Estimates for ideal, clean interfaces

- film of cubic TiIr3(110) on cubic TlBr(100): ML-r²SCAN+rVV10 (remark: this method failed a lab check: work of separation) ideal work of separation 1.1 J m-2
- film of cubic HfW2(110) on trigonal Ta2C(0001): ML-r²SCAN+rVV10 ideal work of separation 5 J m-2
- film of hexagonal Mg(10-10) on orthorhombic Ca2Sn(001): ML-r²SCAN+rVV10 (remark: this method failed a lab check: work of separation) ideal work of separation 1.1 J m-2
- Pt(001)/TaC(001): ML-r²SCAN+rVV10 (remark: this method has passed no lab check, and failed one on pairs that react) ideal work of separation 3.6 J m-2
- film of tetragonal SnO2(101) on cubic K2SiF6(111): ML-r²SCAN+rVV10 ideal work of separation 0.4 J m-2
- Im-3m Ra(110) on P42/nmc ZrO2(001): ML-r²SCAN+rVV10 (remark: this method failed a lab check: work of separation) ideal work of separation 0.9 J m-2
- film of orthorhombic AuSn4(010) on cubic PtSn2(110): ML-r²SCAN+rVV10 ideal work of separation 1 J m-2
- film of bcc Cr(110) on wolframite InNbO4(010): ML-r²SCAN+rVV10 (remark: this method failed a lab check: work of separation) ideal work of separation 2.6 J m-2
- film of cubic NiMnSb(111) on rhombohedral Al2O3(0001): ML-r²SCAN+rVV10 (remark: this method failed a lab check: work of separation) ideal work of separation 1.9 J m-2
- film of tetragonal NbP(101) on hexagonal Ru(10-11): ML-r²SCAN+rVV10 ideal work of separation 4.9 J m-2
- film of rhombohedral MoB2(10-14) on hexagonal Ta2GaC(0001): ML-r²SCAN+rVV10 ideal work of separation 5.1 J m-2
- film of C40 NbGe2(0001) on rhombohedral PdCoO2(01-15): ML-r²SCAN+rVV10 ideal work of separation 3 J m-2
- film of tetragonal Nb5Se4(110) on orthorhombic AlO2H(100): ML-r²SCAN+rVV10 (remark: this method failed a lab check: work of separation) ideal work of separation 0.4 J m-2
- Au(001)/ZnWO4(010): ML-r²SCAN+rVV10 (remark: this method failed a lab check: a work of adhesion's change between two substrates) ideal work of separation 0.6 J m-2
- Fm-3m Na2O(110) on F-43m CdTe(110): ML-r²SCAN+rVV10 ideal work of separation 0.5 J m-2
- film of tetragonal Sr2Nb5O9(001) on cubic KCl(100): ML-r²SCAN+rVV10 (remark: this method failed a lab check: work of separation) ideal work of separation 0.5 J m-2